Si2Ti3W3Zr4 (0001) [P-6m2]
functional: ML-r²SCAN
specific surface energy: 2.2 J/m²